SmBi2GeNbO9 (P21) by ML-HSEsol → static k value 36.6
Nb3SI7 (Pca21) by ML-DFT (r2SCAN) → shear modulus μ 12.2 GPa
Pd₃P/c-BN(001) metal-semiconductor junction by ML-DFT (r2SCAN) → specific interface energy γi 4.55 J/m^2
2L-VCl₃ by ML-r²SCAN+rVV10 (remark: this method failed a lab check) → work of adhesion (Wad) 0.199 J/m^2
GaAs₁₋ₓSbₓ (x = 0.6875)/AlSb heterojunction grown on AlSb(001) by ML-HSE06+SOC (remark: this method failed a lab check) → barrier height for electrons going from the first layer to the second layer 0.91 eV
Sc₂SiI₂ (R3̄m) by ML-DFT (r2SCAN) → formation energy -1.18 eV per atom
Nd₄CuNiPb₂O₁₂ (C2/m) by ML-r²SCAN+U+rVV10 → shear modulus μ 54 GPa
Tl₄RhRu₃O₁₄ (101̄1) (P6̄m2) by ML-DFT (r2SCAN) → surface energy γ 1.04 J/m^2
β-Al0.5In0.25Ga1.25O3/β-Al0.75In0.25GaO3 on β-Al0.75Ga1.25O3(010) by an ML model of a dielectric-dependent hybrid+SOC (remark: this method failed a lab check) → barrier height for electrons going from the first layer to the second layer 0.31 eV
Ta₂TeSe₃ (112̄0) (P6̄m2) by ML-r²SCAN+rVV10 → work function 5.00 eV
β-(InₓGa₁₋ₓ)₂O₃ (x = 0.125)/β-Al₀.₂₅In₀.₅Ga₁.₂₅O₃ heterojunction grown on β-Al₁.₂₅Ga₀.₇₅O₃(2̄01) by an ML model of a dielectric-dependent hybrid+SOC (remark: this method failed a lab check) → barrier height for electrons going from the first layer to the second layer -0.04 eV
fcc Au(110)/tetragonal InGaSb₂(100) [zincblende (110)] by ML-r²SCAN+rVV10 (remark: this method failed a lab check) → ideal work of separation (W_sep) 1.53 J/m^2